Predictions of a model fitted to DFT for real and hypothetical materials (not simulated directly)

AgNi2CoO4 [P2/m] by ML-r²SCAN+U+rVV10 -> incompressibility 194 GPa
Ba2In2Ga intermetallic [C2/m, No. 12] by ML-r2SCAN meta-GGA -> incompressibility 29 GPa
RbTlFeEuVO5(PO4) [C2/m, No. 12] by ML-r2SCAN meta-GGA -> incompressibility 67 GPa
Ga12O17 [P63/mmc] by ML-r2SCAN meta-GGA -> incompressibility 177 GPa